Machine-learning estimates, not calculations

Formula & Theory & Work of separation W_sep [J/m^2] \\
\hline
NbTe4(100) (P4/mcc) deposited on Nb5B6(010) (Cmmm) & estimated r²SCAN+rVV10 & 2.84 \\
TiRe(100) (Pm-3m) deposited on TbAs(100) (Fm-3m) & estimated r²SCAN+rVV10 & 2.95 \\
P42/nmc ZrO2(101) on Fm-3m PbSe(100) & estimated r²SCAN+rVV10 & 0.55 \\
Pn-3m SiC2N4(111) on P-3m1 CaCd2Sb2(0001) & estimated r²SCAN+rVV10 & 0.79 \\